A fitted model's guesses for known or invented materials (not first-principles results)

[ML-r²SCAN] C2 N3 Rh1 Si6 Ti12 (space group Cmm2): formation enthalpy = -1.10 eV atom⁻¹
[ML-GGA-PBEsol] thorium magnesium chromium silicide (ThMgCr44Si14) (space group P4/m): formation enthalpy = -0.29 eV atom⁻¹
[ML-r2SCAN+rVV10] ordered Hf0.75Zr2.25Bi2Sb (space group C2/m): formation enthalpy = -0.56 eV atom⁻¹
[ML-r²SCAN] magnesium iridium oxide (Mg3IrO5) (space group P2_1/m): formation enthalpy = -2.21 eV atom⁻¹